Predictions of a model fitted to DFT (not first-principles results):

ScCuAuZn (F4̄3m) by ML-r2SCAN → imaginary part of the interband dielectric function at 0.5 eV 84
Ca₄Hf₃As (Pmm2) by ML-r2SCAN → imaginary part of the interband dielectric function at 0.5 eV 28.1
La₃Rh₂Pd₂Mg₄ (Immm) by ML-r2SCAN → imaginary part of the interband dielectric function at 0.5 eV 74
La₄VZn₄NiPt₃ (Pmm2) by ML-r2SCAN → imaginary part of the interband dielectric function at 0.5 eV 83
Hf₄Ni₂Al₅ (P2/m) by ML-r2SCAN → imaginary part of the interband dielectric function at 0.5 eV 64
CrRhNiSi (F4̄3m) by ML-r2SCAN → imaginary part of the interband dielectric function at 0.5 eV 33.8
Sr₉Mg₄Zn₂Ga₉ (Immm) by ML-r2SCAN → imaginary part of the interband dielectric function at 0.5 eV 50
EuMgPb (Pnma) by ML-r2SCAN → imaginary part of the interband dielectric function at 0.5 eV 21.8
BaRuCaSn (R3m) by ML-r2SCAN → imaginary part of the interband dielectric function at 0.5 eV 39.7
MgPd₁₁P₂ (P4/mmm) by ML-r2SCAN → imaginary part of the interband dielectric function at 0.5 eV 65
WCrRuGe (I-4m2) by ML-r2SCAN → imaginary part of the interband dielectric function at 0.5 eV 26.3
Ca₃Pt₂ (R3̄) by ML-r2SCAN → imaginary part of the interband dielectric function at 0.5 eV 55
Ti₈Zn₂Co₃Ni₇ (P6̄m2) by ML-r2SCAN → imaginary part of the interband dielectric function at 0.5 eV 79
Ir3PtIn4 (R-3m) by ML-r2SCAN → imaginary part of the interband dielectric function at 0.5 eV 53
Ti2Au9Sb (P4/mmm) by ML-r2SCAN → imaginary part of the interband dielectric function at 0.5 eV 77
Sr₂HfSnN (P4/mmm) by ML-r2SCAN → imaginary part of the interband dielectric function at 0.5 eV 9.9